Estimated by a model fitted to DFT

compound  space group  case  method  result
ZrSiO4  I41/amd  N(i)(+1), zircon-type  ML-predicted r2SCAN  migration barrier 1.81 eV
Al2O3  R-3c  W migration by the interstitial mechanism, corundum, charge +1  ML-predicted r2SCAN  migration energy 2.7 eV
ZnTe  F-43m  Al atom at an interstitial site in charge state +3, zinc-blende  ML-estimated r2SCAN  hopping barrier for long-range diffusion 1.07 eV
HfO2  -  mobile interstitial Cu with charge -1, polar orthorhombic  ML-r2SCAN  activation energy for migration 1.17 eV
HfSiO4  I41/amd  interstitially diffusing B in charge state +1, zircon-type  ML-HSE06  kinetic barrier to long-range diffusion 1.22 eV
germanium  -  Mn interstitial in charge state +1  surrogate r2SCAN  migration barrier 0.31 eV
silicon  -  -1 state of mobile interstitial Ti  ML-predicted HSE06  energy barrier for diffusion (excluding formation) 1.79 eV
α-quartz germanium dioxide  P3_121  interstitial vanadium diffusion, charge state 0  ML-estimated r2SCAN  migration barrier 1.11 eV
SiGe, ordered as zinc blende (the real alloy is random)  -  Al_i carrying total charge 0  ML-predicted HSE06  migration barrier 1.43 eV
TiO2  I41/amd  +2 state of interstitially diffusing Mn, anatase  ML-estimated r2SCAN  migration enthalpy 0.82 eV
zinc-blende InP  -  +1 state of interstitially diffusing Ni  surrogate r2SCAN  migration enthalpy 0.45 eV
CaF2  Fm-3m  niobium migration by the vacancy mechanism, fluorite-type, on Ca's site, paired with a vacancy of Ca, charge +1  ML-estimated r2SCAN  migration barrier 2.9 eV